Approximate values: calculated results with some random noise added.

Here the (1+/0) donor level below the conduction band for an O interstitial neighboring a F dopant on a C site in 4H-silicon carbide is given by approximate HSE06 as 0.1 eV.
The approximate PBE0 (1-/2-) double acceptor level above the valence band for Li on Mg's site next to Na on Mg's site in MgO (Fm-3m) is about 1.35 eV.
The conduction band offset (ZnAl₂Se₄ relative to BaCu₂O₂) that approximate r2SCAN+rVV10 with HSE06 band edges assigns to a defect chalcopyrite zinc aluminum selenide (100)/tetragonal BaCu₂O₂(001) stack is -1.81 eV.
The predicted rigid work of separation for the dicalcium nitride–single-layer hafnium diselenide interface, using approximate r2SCAN+rVV10, is 1.6 J m-2.
Based on approximate PBE0, the association energy (Zn_Sn′ + Hᵢ• -> (Zn_Sn-Hᵢ)×, positive if bound) for a H interstitial neighboring a Zn dopant on a Sn site in tetragonal rutile tin dioxide is estimated at 1.20 eV.
The conduction band offset (Al₀.₇₅Ga₀.₂₅N relative to Al₀.₁₈₇₅Ga₀.₈₁₂₅N) obtained with approximate HSE06 + SOC for the AlGaN (18.75% Al)–AlGaN (75% Al) heterointerface (substrate: GaN(0001)) is 0.63 eV.
In the case of the Ca₅Au₂/indium arsenide (100) interface (remark: this method failed its lab check), the Φ_Bp from approximate r2SCAN with HSE06 band edges is 1.05 eV.
Estimated valence band offset (Al₀.₃₁₂₅Ga₀.₆₈₇₅N relative to AlN) for the AlGaN (31.25% Al)–aluminum nitride heterointerface (substrate: Al₀.₃₁₂₅Ga₀.₆₈₇₅N(0001)) (remark: this method failed a lab check: barrier for holes) (approximate HSE06 + SOC): 0.06 eV.
